PbBr (space group R-3m) by ML-r²SCAN+rVV10 → Young's modulus 18.5 GPa